Estimates, from a fitted model

Columns: ML-estimated band gap [eV]; ML-estimated Young modulus [gigapascals]
HfS0.5O1.5 is 4.2 210
NbNiO3 is 2.3 180
HLaSnO4 is 4.3 140
CuInSe0.47S1.53 is 1.4 67
LiMgPS4 is 3.5 51
Tl1.8Cu0.2InGaSe4 is 1.7 36
LaO0.7F0.3BiS2 (P4/nmm, No. 129) is 1.0 78
Sr4SbPO is 1.5 77